Estimates, from a fitted model

For each compound: ML-estimated bulk modulus K [GPa]; ML-estimated mean atomic volume [Å³]
K2Ca(GeO3)2 (space group R-3m) 64 15.4
Ca₃Ag₃F₁₃ 69 13.6
Co₀.₁₈W₀.₈₂ 321 14.9
TiGa 116 16.0
MnIF 29.1 24
NiW 271 13.2
Sc₄AgMo₂O₈ 158 12.4
K₂CdBr₄ 14.7 34